Values estimated by a neural network for possibly hypothetical materials.

ML-r²SCAN run on Zr3Ga2Si in Pnma finished: shear modulus = 78 GPa
ML-r²SCAN+rVV10 run on monoclinic Al5Ag3 in Cm finished: shear modulus = 39.9 GPa
ML-GGA-PBEsol run on tetragonal PdRu2Ta in P4/mmm finished: shear modulus = 155 GPa
ML-r²SCAN run on tetragonal ordered Ba0.125Ca0.875Al4 in P4bm finished: shear modulus = 37.5 GPa
ML-r²SCAN+U run on orthorhombic VRbF3 in Pnma finished: shear modulus = 25.0 GPa
ML-r²SCAN run on cubic FeMoTa2 in Fm-3m finished: shear modulus = 103 GPa
ML-r²SCAN+rVV10 run on hexagonal CdZr3RbKS8 in P6_3mc finished: shear modulus = 17.6 GPa
ML-r²SCAN+rVV10 run on orthorhombic ScBeKTe3 in Cmcm finished: shear modulus = 16.7 GPa